Estimates from a network trained on simulations (not simulated directly):

We ran ML-DFT-r2SCAN on amorphous hafnium-tantalum-boron (21 at.% Hf, 5 at.% Ta and 74 at.% B, density 2.234 g/cm³) (remark: a learned potential made the glass) and found that its static dielectric constant is 17.7.
We ran ML-DFT-r2SCAN on amorphous As80Al14Ca6 oxynitride with 50% N (remark: a learned potential made the glass) and found that its static dielectric constant is 11.9.
When a-Zr-Bi-Hf-O (cation ratio Zr:Bi:Hf = 60:29:11) is calculated with ML-DFT-r2SCAN (remark: a learned potential made the glass), the static dielectric constant is 24.8.
We ran ML-DFT-r2SCAN on amorphous Si36Zn25Bi20In19 oxide (remark: a learned potential made the glass) and found that its static dielectric constant is 12.1.
We ran ML-DFT-r2SCAN on a-Si₂₁.₃Ti₁₂.₂Hf₁.₄O₅₅.₃N₉.₈ (remark: a learned potential made the glass) and found that its static dielectric constant is 9.1.
We ran ML-DFT-r2SCAN on amorphous Si54Al46 oxide (remark: a learned potential made the glass) and found that its static dielectric constant is 5.38.
When amorphous lanthanum-silver-phosphorus-selenium (55 at.% La, 2 at.% Ag, 12 at.% P and 31 at.% Se) is calculated with ML-DFT-r2SCAN (remark: a learned potential made the glass), the static dielectric constant is 22.6.
When amorphous B oxynitride with 29% N is calculated with ML-DFT-r2SCAN (remark: a learned potential made the glass), the static dielectric constant is 4.10.